Estimates, from a fitted model

Each compound, then its ML-estimated lattice thermal conductivity [W/m·K]
Tl2ZnGeTe4: 0.397
Cu1.06Sn0.392Mn0.588As0.96: 1.97
InCu0.83Ag0.17Te2: 2.53
Ca2ZnSb2: 1.38
RuAl3: 4.46
Ba6EuCd5As8: 0.96
CaCu0.0394Ni1.9306As2: 3.81
PrSe3S4: 1.34
EuBe2Cr2Sb2As2: 3.78
NaP2: 1.47
P2/c Cu3AuS13: 1.79
Al3Fe: 4.45
As2Se5: 1.30
GeO: 8.4
Pt0.99Ir0.01Si2: 15.9
CdGaAgS3: 1.49
Pbcm CeOAs2: 3.86
YAlTe2: 2.06
Eu21Zn4Bi18: 0.83
Nb0.86NiSb0.8As0.2: 3.71
CaZn2Bi2: 1.91
CuIn0.36Al0.64Te2: 4.04
Al3CrTe4: 3.23
CaSn5Rh6S5: 2.87
ReTeSe: 10.1
MgAgB2P3: 6.2
ErCoSb: 3.47
P4/nmm CsMgAs: 2.04
La0.89Sm0.11As: 2.68
LaCrSb1.8P1.2: 3.16
Ag2HgSnTe4: 0.51
NiFe0.891Pd0.009As: 3.07